Estimates, from a fitted model

# ML-estimated fundamental gap [eV]; ML-estimated volume per atom [Å³]; ML-estimated Debye temperature [K]
BiOCl0.9Br0.1: 3.20 18.9 197
Nb6Tl2V2Se4O29: 2.82 14.5 331
Bi1.94Dy0.06Te1.8199S1.1192I0.02: 0.34 31 166
Tl6Mn(NO5)2: 2.26 17.6 153
SrBiAgSe3: 0.90 27 190
BeO0.98S0.02: 9.50 7.3 1178
Li2EuSiS4: 2.68 20 323
Al6Te10Ge: 1.56 31 194
PRhS: 1.38 15.0 504
Al0.9Ga0.1P: 2.48 20 512
K3Ta2.91Nb0.09B2O12 (P-62m): 4.15 13.1 431
Cs0.15Rb0.85SnI3: 1.57 43 115
GdH2BrO5: 4.95 12.2 302
Li6.3Cu0.7P3S11: 2.57 19.8 320
Ba6Eu2SnGe3S16: 2.14 27 227
Ag2In4O14Rb2Ti3: 2.92 14.3 341
Rb2La2Sb2S9: 2.30 28 205
PrFeSe3: 0.54 22 231
AgCa3Se12Ta2: 1.31 25 189
SbPPt: 0.27 18.7 364
AgAlSnS4 (Imma): 1.80 21 284
K2Zn2Te3 (P21/c): 2.48 33 172
molybdenum dinitride: 1.54 9.7 745
Sr0.6Ba0.4Y2NiO5 (Immm): 2.51 13.3 409
CsTaPbO4: 3.62 18.8 211
Sn0.99Ge0.01Se: 0.88 27 190
Te0.64Se0.36: 0.78 30 156
Al2HgTe4: 1.79 31 182
LuScS3 (Pnma): 2.26 21 303
GaSe2 (Pa-3): 1.79 25 215
Tl4Sn3PbI12: 1.76 40 109
Na4Si3Se14: 2.24 26 179